Properties predicted by machine learning (not calculations)

ML-r2SCAN with HSE06 band edges run on Mg in contact with GaN(0001) (remark: this method failed a lab check) finished: Ec − EF at the interface = 0.75 eV
ML-r2SCAN with HSE06 band edges run on ScSn2 in contact with ZnO(000-1) (remark: this method failed a lab check) finished: Ec − EF at the interface = 0.17 eV
ML-r2SCAN with HSE06 band edges run on CrB in contact with Ge(111) (remark: this method failed a lab check) finished: Ec − EF at the interface = 0.61 eV
ML-r2SCAN with HSE06 band edges run on RhTe on Si(001) (remark: this method failed a lab check) finished: Ec − EF at the interface = 0.57 eV
ML-r2SCAN with HSE06 band edges run on Sn on H-terminated diamond(111) (remark: this method failed a lab check) finished: Ec − EF at the interface = 4.85 eV
ML-r2SCAN with HSE06 band edges run on YGa on AlN(10-10) (remark: this method failed a lab check) finished: Ec − EF at the interface = 2.43 eV
ML-r2SCAN with HSE06 band edges run on RuB2 in contact with 6H-SiC(0001) (remark: this method failed a lab check) finished: Ec − EF at the interface = 1.32 eV
ML-r2SCAN with HSE06 band edges run on Zr3In in contact with Si(110) (remark: this method failed a lab check) finished: Ec − EF at the interface = 0.30 eV
ML-r2SCAN with HSE06 band edges run on Ti3Pt in contact with ZnTe(001) (remark: this method failed a lab check) finished: Ec − EF at the interface = 1.27 eV
ML-r2SCAN with HSE06 band edges run on GdSi in contact with AlGaN2(10-10) (remark: this method failed a lab check; 4f levels left out) finished: Ec − EF at the interface = 1.68 eV
ML-r2SCAN with HSE06 band edges run on MgLa on BeTe(001) (remark: this method failed a lab check) finished: Ec − EF at the interface = 1.03 eV
ML-r2SCAN with HSE06 band edges run on Pt2Ge in contact with Ga2AsSb(001) (remark: this method failed a lab check) finished: Ec − EF at the interface = 0.21 eV
ML-r2SCAN with HSE06 band edges run on Nb3Ge in contact with SiGe(001) (remark: this method failed a lab check) finished: Ec − EF at the interface = 0.54 eV
ML-r2SCAN with HSE06 band edges run on MgPd in contact with 3C-SiC(001) (remark: this method failed a lab check) finished: Ec − EF at the interface = 0.65 eV
ML-r2SCAN with HSE06 band edges run on YC2 in contact with SiGe(110) (remark: this method failed a lab check) finished: Ec − EF at the interface = 0.68 eV
ML-r2SCAN with HSE06 band edges run on HfZn2 on AlAs(110) (remark: this method failed a lab check) finished: Ec − EF at the interface = 0.74 eV
ML-r2SCAN with HSE06 band edges run on Hf2Ga3 in contact with ZnS(001) (remark: this method failed a lab check) finished: Ec − EF at the interface = 1.12 eV
ML-r2SCAN with HSE06 band edges run on Er5Si3 in contact with In2AsP(001) (remark: this method failed a lab check; 4f levels left out) finished: Ec − EF at the interface = -0.25 eV
ML-r2SCAN with HSE06 band edges run on ZrRu on c-BN(001) (remark: this method failed a lab check) finished: Ec − EF at the interface = 3.33 eV
ML-r2SCAN with HSE06 band edges run on HfNi2Ga in contact with GaAs(110) (remark: this method failed a lab check) finished: Ec − EF at the interface = 0.51 eV
ML-r2SCAN with HSE06 band edges run on HfZn2 in contact with Ge(110) (remark: this method failed a lab check) finished: Ec − EF at the interface = 0.47 eV
ML-r2SCAN with HSE06 band edges run on Nb3Au2 in contact with ZnS(110) (remark: this method failed a lab check) finished: Ec − EF at the interface = 1.37 eV
ML-r2SCAN with HSE06 band edges run on La3S4 in contact with InGaAs2(001) (remark: this method failed a lab check) finished: Ec − EF at the interface = -0.31 eV
ML-r2SCAN with HSE06 band edges run on Sc3RuC4 in contact with AlGaN2(000-1) (remark: this method failed a lab check) finished: Ec − EF at the interface = 1.37 eV